ML-r2SCAN+U and HSE06 gives Ca2Ti6GeCO16 [R3] an electronic permittivity of 4.56. ML-r2SCAN and HSE06 gives K2Co2O3 [C2/m] an electronic permittivity of 3.31. ML-r²SCAN predicts that Ba5SiSb2As6 [P1] has an electronic permittivity by r2SCAN of 10.2. ML-HSE predicts that AlGe2BO7 [C2/m] has an electronic permittivity of 3.33. ML-r²SCAN predicts that Sr3Be4Si4B4O21 [P21] has an electronic permittivity of 2.85. ML-r²SCAN predicts that Cs2V4O11 [C2/m] has an electronic permittivity of 4.22. ML-r²SCAN predicts that Cs6Mg3Fe2Te8 [Cmc21] has an electronic permittivity of 4.89. ML-r2SCAN+U and HSE06 gives Ra2FeTaO6 [Fm-3m] an electronic permittivity of 4.95. ML-r²SCAN predicts that InPoCl [P213] has an electronic permittivity by r2SCAN of 7.17. ML-r²SCAN gives Ca2MgSiF2 [P63/mmc] an electronic permittivity of 6.91. ML-r²SCAN gives In3YbO6 [P2/m] an electronic permittivity of 4.33. ML-HSE predicts that Tl2Si3O7 [P-421m] has an electronic permittivity of 3.18.